Properties predicted by machine learning for real and hypothetical materials.

Formula, Method, Remark, Barrier height Φ_Bn [eV]
Bi3Se4(0001)/TiS2(0001) Schottky contact, ML-r2SCAN+rVV10 with HSE06 band edges, this method failed a lab check, 0.26
fcc Co(110)/YCrO3(001) Schottky contact, ML-r2SCAN+rVV10 with HSE06 band edges, this method failed a lab check, 2.15
NbAs2(20-1)/Sr2Ta2O7(010) Schottky contact, ML-r2SCAN+rVV10 with HSE06 band edges, this method failed a lab check, 1.01
TiAl3(001)/In2Ge2O7(111) Schottky contact, ML-r2SCAN+rVV10 with HSE06 band edges, this method failed a lab check, -0.13
P63/mcm Nb5N6(0001) on I4/mmm Ba2ZrS4(001), ML-r2SCAN+rVV10 with HSE06 band edges, this method failed a lab check, -0.87
NbP(001)/BaSnO3(100) Schottky contact, ML-r2SCAN+rVV10 with HSE06 band edges, this method failed a lab check, -0.76
"ScS(100)/InS(010) Schottky contact, lattice match 2", ML-r2SCAN+rVV10 with HSE06 band edges, this method failed a lab check, 0.66
LaRh(010)/CdCN2(11-20) Schottky contact, ML-r2SCAN+rVV10 with HSE06 band edges, this method failed a lab check, 1.45
hexagonal C(0001)/NdAlO3(10-11) Schottky contact, ML-r2SCAN+rVV10 with HSE06 band edges, this method failed a lab check; 4f levels left out, 2.84
ZrB2(10-11)/Ge(110) Schottky contact, ML-r2SCAN+rVV10 with HSE06 band edges, this method failed a lab check, 0.57
Ni2Si(100)/TeO2(100) Schottky contact, ML-r2SCAN+rVV10 with HSE06 band edges, this method failed a lab check, 1.90
Fm-3m Al(110) on Pm-3m CsPbF3(100), ML-r2SCAN+rVV10 with HSE06 band edges, this method failed a lab check, 1.04
YSi(001)/GeSe(100) Schottky contact, ML-r2SCAN+rVV10 with HSE06 band edges, this method failed a lab check, 0.43
"YSe(100)/LaInO3(001) Schottky contact, lattice match 2", ML-r2SCAN+rVV10 with HSE06 band edges, this method failed a lab check, 0.74
MnBi(10-11)/CaBr2(010) Schottky contact, ML-r2SCAN+rVV10 with HSE06 band edges, this method failed a lab check, 2.17
Pd2B(010)/Sr3GeO(100) Schottky contact, ML-r2SCAN+rVV10 with HSE06 band edges, this method failed a lab check, 0.82